Source of all values: a machine-learned model estimating the named method's output, not calculations or measurements. Some random noise has been added.

Method: ML-predicted r²SCAN; property: relaxed work of separation (impurity left on the energetically preferred surface); structure: the Cu(111)/bixbyite-type Y2O3(110) boundary decorated with H at 11.4 atoms per nm² (remark: not checked against measurements); value: 0.8 J m-2.
For a layer of Ru(0001) on a substrate of lithium niobate-type LiTaO3(10-10) with C at 13.5 atoms per nm² sandwiched between them (remark: not checked against measurements), ML-predicted r²SCAN gives the interfacial work of separation (both surfaces relaxed, impurity retained by the one that binds it more strongly) as about 0.95 J m-2.
The separation energy per unit area (after relaxation, impurity kept on the side that minimizes the energy) obtained with ML-predicted r²SCAN for Ag(111) on TaN-terminated ε-Fe2N-type Ta2N(11-21) with 1/2 ML of B trapped beneath the film (remark: not checked against measurements) is about 2.69 J m-2.
Note on Sr(001) on rock salt-type ZrN(110) with 1.1e15 B atoms per square centimetre trapped beneath the film (remark: not checked against measurements): relaxed work of separation (impurity left on the energetically preferred surface) with ML-predicted r²SCAN is 2.3 J m-2.
Note that the ML-predicted r²SCAN work of separation for the Cu3Au(111)/ZrO2(101) (tetragonal zirconia type) interface with P at 2/3 monolayer coverage (remark: not checked against measurements) is 0.2 J m-2.
Question: For the Cr(110)/Sn-terminated 211 MAX-type Zr2SnC(0001) interface after the addition of Cr impurities at 6.1e14 cm⁻² (remark: this method has passed no lab check, and failed one on pairs that react), what is the relaxed work of separation (impurity left on the energetically preferred surface) in ML-predicted r2SCAN+rVV10? Answer: 2.72 J m-2.
For W(110) on rock salt-type HfN(110) with 2.3e14 atoms/cm² of C where the two meet (remark: this method has passed no lab check, and failed one on pairs that react), the interfacial work of separation at the ML-predicted r2SCAN+rVV10 level of theory is 4.1 J m-2.
What does ML-predicted r²SCAN give for the relaxed separation work (lower of the values for leaving the impurity on the film or on the substrate) of the Rh(111)-on-β-YF3-type YF3(010) interface carrying Mn impurities at 1.3e15 cm⁻² (remark: not checked against measurements)? 0.6 J m-2.
At the ML-predicted r²SCAN level, the relaxed work of adhesion for an overlayer of Ba(110) on tungsten carbide-type MoC(10-10) with 1.1e15 B atoms per square centimetre at the buried interface (remark: not checked against measurements) is about 2.3 J m-2.
Entry for the Ag(001)/rock salt-type TiC(001) junction incorporating 10.7 atoms of F per square nanometre (remark: not checked against measurements): ML-predicted r²SCAN interfacial work of separation (both surfaces relaxed, impurity retained by the one that binds it more strongly) = about 1.01 J m-2.
At the ML-predicted r2SCAN+rVV10 level, the relaxed adhesion energy (work per area to split the interface, minimized over which surface keeps the impurity) for Ga2O3(100) (β-gallia type) coated with Co(0001), with a sheet density of 5.7e14 N atoms per cm² at the boundary (remark: this method failed a lab check: a work of adhesion's change between two substrates) is 0.5 J m-2.
ML-predicted r²SCAN puts the relaxed work of adhesion for In(101) on wurtzite-type ZnO(11-20) with 8.6e14 F atoms per square centimetre between them (remark: not checked against measurements) at 0.9 J m-2.
The entry for Ru(0001) in contact with X1 oxyorthosilicate-type La2SiO5(-101) across an interface containing an amount of B equivalent to 0.18 ML (remark: not checked against measurements) records the ML-predicted r²SCAN work of separation after relaxation as 0.88 J m-2.
With ML-predicted r2SCAN+rVV10, the relaxed work of separation for an overlayer of W(110) on rock salt-type NaF(001) with P at a dose of 1.3e15 cm^-2 at the buried interface (remark: this method failed a lab check: a work of adhesion's change between two substrates) is about 0.3 J m-2.
Note that the ML-predicted r2SCAN+rVV10 relaxed work of adhesion for the interface between Ni(001) and ZrO2(100) (polar orthorhombic hafnia type) containing 2/3 ML of N (remark: this method failed a lab check: a work of adhesion's change between two substrates) is 0.6 J m-2.
The ML-predicted r2SCAN+rVV10 interfacial work of separation for the Cu(111)/Ti-terminated 211 MAX-type Ti2SC(0001) interface with O at an areal density of 12.9 nm^-2 (remark: this method has passed no lab check, and failed one on pairs that react) is about 1.05 J m-2.
